Na6Sr3Sb8MoO27 (P6_3/m, no. 176)
functional: ML-r2SCAN+rVV10
B_0: 115 GPa

Ba4RuH10 (Cmmm, no. 65)
functional: ML-r²SCAN
shear modulus G: 19.9 GPa

bilayer BaBr2
functional: ML-r2SCAN+rVV10
remark: this method failed a lab check
work of adhesion: 0.264 J/m2

Ac2Nd2Be3O9 (Pm, no. 6), (100)-oriented surface
functional: ML-r²SCAN
remark: 4f levels left out
E_vac − E_VBM: 4.88 eV

tetragonal MoO2(101)/BP(110) interface
functional: ML-r2SCAN+rVV10
remark: this method failed a lab check
interfacial work of separation: 2.11 J/m2

CaYGe4MoO10 (C2, no. 5)
functional: ML-r2SCAN+U
B_0: 84 GPa

KNaSrPuO4 (P-1)
functional: ML-PBE0
estimated E_gap: 3.88 eV

GeTaWS7 (P1, no. 1)
functional: ML-r2SCAN and r2SCAN+rVV10
ε(0): 11.9

Ni solute in Ti at 750 K
functional: ML-r²SCAN
segregation free energy at grain boundaries (ΔF_seg): -0.63 eV

MnSn7O16 (Immm, no. 71), migration of the O vacancy, ion charge: -2, path: the easiest
functional: ML-r2SCAN on a learned potential's paths
migration energy ΔE_m: 1.31 eV

NdEuNi8O18 (P1, no. 1)
functional: ML-r²SCAN
high-frequency relative permittivity: 8.2

C6H20Cl4N4 (P1)
functional: ML-r2SCAN+rVV10
m_h*: 6.2 m0

a-Mg0.54Al0.4Ti0.03Si0.03O1.26
functional: ML-r²SCAN
remark: a learned potential made the glass
energy of formation: -2.97 eV per atom

C9H13PO4 (P2_1, no. 4)
functional: ML-HSE
estimated E_gap: 5.54 eV

SrHf2ScN4 (P2/m, no. 10), (001)-oriented surface
functional: ML-r²SCAN
workfunction: 2.85 eV

Ti3C2Cl2/ML WSSe (Se side down) contact
functional: ML-r2SCAN+rVV10
work of separation without relaxation: 0.29 J/m2

Zr0.83Hf0.09Co0.08 amorphous alloy
functional: ML-r²SCAN
remark: a learned potential made the glass; the modulus is about 15% above a fully relaxed glass's
modulus of elasticity: 65 GPa

Sr4Mn2ZnGeO9 (I4_1md, no. 109)
functional: ML-r2SCAN+U and HSE06
ε(0): 18.8

Zr5Zn (Cmmm, no. 65), (201)-oriented surface
functional: ML-r²SCAN
surface energy γ: 1.74 J/m2

a-As0.4Sb0.14Te0.46
functional: ML-r2SCAN with HSE06's shift
remark: a learned potential made the glass; this method failed a lab check
estimated Tauc band gap: 0.64 eV

magnesium metastannate (R3c, no. 161), Co-for-Sn substitution
functional: ML-r2SCAN with HSE06 band edges
remark: further charges may be stable
E(0/-) - E_VBM: 2.41 eV

Ba2CuAu2 (C2/m, no. 12), (11-2)-oriented surface
functional: ML-r²SCAN
surface energy γ: 0.49 J/m2

LaLu0.25Al0.75O3/KNb0.25Ta0.75O3 interface, pseudomorphic on KTaO3(001)
functional: an ML model of a dielectric-dependent hybrid with spin–orbit coupling
remark: this method failed a lab check
CBM of the second layer relative to the first layer: -2.75 eV

Zn0.75Mg0.25O/In0.0625Al0.1875Ga0.75N interface, pseudomorphic on AlN(10−10)
functional: ML-HSE06 with spin–orbit coupling
remark: this method failed a lab check
VBM of the first layer relative to the second layer: -0.11 eV

MgGaFeO (P4_2/mcm, no. 132)
functional: ML-r2SCAN+rVV10
E_f: -1.13 eV per atom

WPt3 (I4/mmm, no. 139)
functional: ML-r²SCAN
shear modulus G: 128 GPa

Ba2Ti6Co5Ag3Ge (Fmmm, no. 69)
functional: ML-r²SCAN
unscreened plasma frequency: 2.12 eV

Ca3MgV8S24 (Pbam, no. 55)
functional: ML-r2SCAN+U
B_0: 32.4 GPa

Ba2Y2Al6Fe4O3 (I4/mmm)
functional: ML-r²SCAN
shear modulus G: 46.6 GPa

NaCo2MgIrH12 (R3m), (11-20) surface
functional: ML-r²SCAN
E_vac − E_VBM: 5.23 eV

OsBeGe (P-1)
functional: ML-HSE
estimated E_gap: 0.64 eV

a-W0.41Ti0.1Ta0.06P0.43
functional: ML-r²SCAN
remark: a learned potential made the glass; the modulus is about 15% above a fully relaxed glass's
modulus of elasticity: 194 GPa